Approximate values from a learned model (not simulated directly):

tin [P6₃/mmc, #194], dilute limit of Cr doping
functional: ML-r²SCAN
heat of solution from its element: 1.52 eV

phosphorus [Cmce, #64], dilute substitutional B atom
functional: ML-r2SCAN+rVV10
heat of solution from its element: 0.88 eV